These calculated values have been blurred a little, so none is exact

crystal; system; theory; remark; charge-conserving binding energy for N_O(+1) + S_O(+2) → N_O–S_O(+3) [eV]
monoclinic HfO2; N on O's site next to S on O's site; approximate HSE06; "the host may rearrange around N_O–S_O(+3); a level of N_O–S_O may be missing"; 1.99